1. TmRh₂Sn₂ (I4mm): ML-r2SCAN Debye temperature 220 K
2. CaBaMgWO₆ (P2₁): ML-r2SCAN+rVV10 cohesive energy 6.25 eV/atom